formula, space group, case, theory, remark, result
a-As20Ga30S50, -, -, ML-HSE, a learned potential made the glass, predicted band gap excluding tail states 2.55 eV
Rh2Sn deposited on InGaP2(001), -, -, ML-r²SCAN, -, interfacial energy γ 0.25 J m-2
Mg2Cs3F7, I4/mmm, -, ML-r²SCAN, -, ΔEf -3.40 eV/atom
NbHfBiO6, P-31c, -, ML-r²SCAN, without LO-TO splitting, highest optical phonon frequency at Γ 720 1/cm
GaCoB, P6/mmm, -, ML-r²SCAN, -, ΔEf -0.04 eV/atom
hexagonal Hf(0001)/B2 NdCd(111) junction, -, -, ML-r²SCAN+rVV10, this method failed a lab check, work of separation 2.57 J m-2
Ti3Rh5 deposited on O-terminated diamond(111), -, -, ML-r²SCAN, -, interfacial energy γ -4.54 J m-2
Ba3O2Br2, C2/m, (20-3)-oriented surface, ML-r²SCAN+rVV10, -, ionization potential 4.16 eV
Rh2Pd7VHf3, Cmme, -, ML-r²SCAN, -, electrical resistivity at 300 K 25.5 micro-ohm cm
Ga3Nd2N5, Pna21, -, ML-r²SCAN, -, ΔEf -0.95 eV/atom
In5Sm3O12, Ia-3d, interstitial lanthanum atom (La_i), "an ML model of the study of a defect (r²SCAN, against HSE06's band edges)", further charges may be stable, mid-gap defect formation energy in the most favourable chemical-potential limit 1.73 eV
amorphous Si65Al35 oxynitride with 14% N, -, -, ML-r²SCAN with HSE06's shift, a learned potential made the glass; this method failed a lab check, predicted Tauc-plot optical bandgap 5.98 eV
In3Cd3LaSrS10, Pmc21, -, ML-r²SCAN+rVV10, -, mh* 1.45 m_e
Au8Si3, Ibam, (211)-oriented surface, ML-r²SCAN, -, surface energy 0.66 J m-2
Ca2HfNiO6, P21/c, -, ML-r²SCAN+U, without LO-TO splitting, highest optical phonon frequency at Γ 763 1/cm
BiY3Na4Te8, R-3m, -, ML-HSE, -, predicted energy band gap 2.12 eV
Nb2TaGe2, P4/mbm, -, ML-r²SCAN, -, G 98 GPa
amorphous HfZnO3 on GaAs, -, -, ML-r²SCAN with hybrid band edges, a learned potential made the glass; this method failed a lab check, conduction band discontinuity (insulator minus the semiconductor) 1.16 eV
NiFeGe, C2/m, "neutral vacancy on the nickel sublattice (V_Ni), Ni-rich", ML-r²SCAN, -, formation enthalpy 0.61 eV
"junction between In0.5Ga0.5As0.4375Sb0.5625 and In0.125Al0.5625Ga0.3125As0.125Sb0.875, pseudomorphic on InP(001)", -, -, ML-HSE06 + spin-orbit coupling, this method failed a lab check, valence band offset Ev(first layer) − Ev(second layer) 0.06 eV
GaKSb2, P42/mnm, at 300 K, ML-r²SCAN+rVV10, -, isotopically pure lattice thermal conductivity 1.62 W m-1 K-1
USc2Li3Se6, C2/m, antisite selenium on the scandium sublattice (Se_Sc), ML-r²SCAN+rVV10 with HSE06 band edges, further charges may be stable, donor level (0/+) above Ev 0.35 eV
SrSe2F10, P-1, -, ML-HSE, -, predicted energy band gap 6.58 eV
amorphous Ga44S31Te16Se9, -, -, ML-r²SCAN with HSE06's shift, a learned potential made the glass; this method failed a lab check, predicted Tauc-plot optical bandgap 1.54 eV